{"formula": "Tm3Ni3Sb8", "sg": "Immm", "case": "(112) surface", "xc": "ML-DFT (r2SCAN)", "work function [eV]": 4.26}
{"formula": "AsGaTe2", "sg": "R-3m", "xc": "ML-r²SCAN+rVV10", "predicted band gap [eV]": 0.00}
{"formula": "amorphous aluminum tantalum oxide (Ta/(Al+Ta) = 0.32)", "xc": "ML-r²SCAN+rVV10", "remark": "a learned potential made the glass", "Young's modulus [GPa]": 131}
{"formula": "La2ZnO4", "sg": "C2/m", "xc": "ML-hybrid DFT (HSE06)", "electronic permittivity": 3.67}
{"formula": "interface of Ba0.5Pb0.5HfO3 with PbSnO3, coherently strained to (001)-oriented Sr0.5Pb0.5Hf0.75Ti0.25O3", "xc": "an ML model of a dielectric-dependent hybrid with spin–orbit coupling", "remark": "this method failed a lab check", "electron barrier from the first layer into the second [eV]": -1.13}
{"formula": "ordered SrCd0.5Zn0.5OS", "sg": "P3m1", "xc": "ML-DFT (r2SCAN)", "energy of formation [eV/atom]": -1.97}
{"formula": "Ti", "sg": "P63/mmc", "case": "Ru as a dilute alloying solute", "xc": "ML-DFT (r2SCAN)", "heat of solution from its element [eV]": -0.23}
{"formula": "amorphous Ge5Te66S29", "xc": "ML-r²SCAN with HSE06's shift", "remark": "a learned potential made the glass; this method failed a lab check", "predicted Tauc gap [eV]": 0.62}
{"formula": "InLa3", "sg": "Fm-3m", "case": "(111) face", "xc": "ML-DFT (r2SCAN)", "work function [eV]": 2.89}
{"formula": "Al2As2O7Sr", "sg": "R32", "case": "(0001) face, from the bulk band edges", "xc": "ML-DFT (r2SCAN)", "ionization energy [eV]": 4.97}
{"formula": "Gd2ScBiO6", "sg": "P21/c", "xc": "ML-hybrid DFT (HSE06)", "static permittivity": 38.5}
{"formula": "a-Ga–Si–Te–Se (10 at.% Ga, 8 at.% Si, 9 at.% Te and 73 at.% Se)", "xc": "an ML model of a learned potential", "density [g/cm³]": 4.18}